Estimates from a network trained on simulations for materials that may not exist (not simulated directly):

With ML-r2SCAN+rVV10, we obtain for Rb2LuScS4 (P4_12_12, no. 92) an effective hole mass of 0.95 mₑ.
With ML-r2SCAN, we obtain for Sr2ScPuO6 (Fm-3m, no. 225) an effective hole mass of 5.0 mₑ.
With ML-r2SCAN, we obtain for Sr2Li5ScGa2S9 (P-1, no. 2) an effective hole mass of 1.17 mₑ.
Calculations on Sr7HfN6 (Pbcn, no. 60) with ML-r2SCAN yield an effective hole mass of 6.8 mₑ.
With ML-r2SCAN, we obtain for K2Al2As2O7 (P-3m1, no. 164) an effective hole mass of 6.7 mₑ.
Calculations on Cd3Te2Br2 (P42/nmc) with ML-r2SCAN+rVV10 yield an effective hole mass of 0.75 mₑ.
Calculations on PbAg2MnI6 (R-3) with ML-r2SCAN+U+rVV10 yield an effective hole mass of 1.37 mₑ.
Calculations on Co2CuSe2S2O6 (P-1, no. 2) with ML-r2SCAN+U yield an effective hole mass of 6.3 mₑ.
Calculations on Rb3NpSn2S6 (C2/m) with ML-r2SCAN+rVV10 yield an effective hole mass of 1.64 mₑ.
With ML-r2SCAN+rVV10, we obtain for Sr3MgP2H6 (Cmc2_1, no. 36) an effective hole mass of 0.86 mₑ.
With ML-r2SCAN, we obtain for Cs2RbK2ReO6 (C2/m, no. 12) an effective hole mass of 8.3 mₑ.
Calculations on CrFe2Ni2SnO8 (C2/c) with ML-r2SCAN+U yield an effective hole mass of 6.9 mₑ.